Surrogate-model predictions

CeO₂ (111)/KHoS₂ (0001)
functional: surrogate r²SCAN+rVV10
interface separation energy: 0.39 J m⁻²

Im-3m W(110) on P21/m MoTe2(001)
functional: surrogate r²SCAN+rVV10
interface separation energy: 1.64 J m⁻²

V₃Sn (110)/Nb₂Se₃ (101̄)
functional: surrogate r²SCAN+rVV10
interface separation energy: 2.87 J m⁻²

KTbS₂ (101̄1)/Bi₂Se₃ (0001)
functional: surrogate r²SCAN+rVV10
interface separation energy: 0.21 J m⁻²

CoGa₃ (001)/Si (100)
functional: surrogate r²SCAN+rVV10
remark: this method failed a lab check: work of separation
interface separation energy: 2.53 J m⁻²

Cmcm CrB(021) on P63mc BeO(11-20)
functional: surrogate r²SCAN+rVV10
remark: this method failed a lab check: work of separation
interface separation energy: 1.55 J m⁻²

SrY₂O₄ (101)/CdP₂ (010)
functional: surrogate r²SCAN+rVV10
interface separation energy: 0.64 J m⁻²

TiSi₂ (001) [Fddd]/MgAg (111)
functional: surrogate r²SCAN+rVV10
interface separation energy: 2.17 J m⁻²